RbScCdSe3 in Cmcm | ML-r2SCAN+rVV10 shifted to the HSE06 gap | absorption threshold for vertical transitions at α = 10 μm⁻¹: 3.2 eV
C8H16Si6S2 in R3c | ML-r2SCAN+rVV10 shifted to the HSE06 gap | absorption threshold for vertical transitions at α = 10 μm⁻¹: 5.4 eV
OsC10O2S2H10Cl4 in P-1 | ML-r2SCAN+rVV10 shifted to the HSE06 gap | absorption threshold for vertical transitions at α = 10 μm⁻¹: 3.3 eV
Ge17H14O5S in P-1 | ML-r2SCAN+rVV10 shifted to the HSE06 gap | absorption threshold for vertical transitions at α = 10 μm⁻¹: 2.9 eV